Machine-learning estimates, not calculations

Formula, Method, Remark, Result
I4/mmm TiGa3(001) on P63/mmc Nb2GaC(0001), ML-r2SCAN+rVV10, -, work of separation (WoS) 4.44 J/m2
rhombohedral CrGeTe3(0001) covered by hexagonal MoSe2(0001), ML-r2SCAN+rVV10, -, work of separation (WoS) 0.28 J/m2
P63/mmc Ta4AlC3(0001) on P-3m1 Li2CeP2(0001), ML-r2SCAN+rVV10, this method failed a lab check: work of separation, work of separation (WoS) 2.07 J/m2
tetragonal SrWO4(001) covered by cubic Ta(110), ML-r2SCAN+rVV10, this method failed a lab check: work of separation, work of separation (WoS) 1.82 J/m2
rhombohedral MgCO3(10-14) covered by cubic Yb(100), ML-r2SCAN+rVV10, this method failed a lab check: work of separation, work of separation (WoS) 0.67 J/m2
monoclinic Sr2B2O5(101) covered by cubic Nb3Pt(110), ML-r2SCAN+rVV10, this method failed a lab check: work of separation, work of separation (WoS) 1.9 J/m2
P4/mmm MnIr(112) on I4/mmm Y2BiO2(101), ML-r2SCAN+rVV10, -, work of separation (WoS) 1.85 J/m2
cubic Rh(100) covered by tetragonal CuAl2(110), ML-r2SCAN+rVV10, -, work of separation (WoS) 5.47 J/m2
Pd(111) on B2O3(01−11) (trigonal boria structure), ML-r2SCAN+rVV10, this method failed a lab check: a work of adhesion's change between two substrates, interfacial cleavage energy 0.48 J/m2
tetragonal Cu2ZnSiTe4(001) covered by cubic TiRe(100), ML-r2SCAN+rVV10, this method failed a lab check: work of separation, work of separation (WoS) 2.34 J/m2
cubic Li(111) covered by cubic CuAu3(111), ML-r2SCAN+rVV10, -, work of separation (WoS) 2.37 J/m2
orthorhombic Bi2TeO5(100) covered by tetragonal NbPd3(001), ML-r2SCAN+rVV10, this method failed a lab check: work of separation, work of separation (WoS) 2.38 J/m2